Machine-learning estimates, not calculations

## orthorhombic Rb2S3(010)/orthorhombic perovskite NaMgF3(101)
ML-estimated r²SCAN+rVV10 results
W_sep: 0.67 J m⁻²

## Fm-3m Yb(111) on R-3 NiTiO3(0001)
ML-estimated r²SCAN+rVV10 results
remark: this method failed a lab check: work of separation
W_sep: 2.61 J m⁻²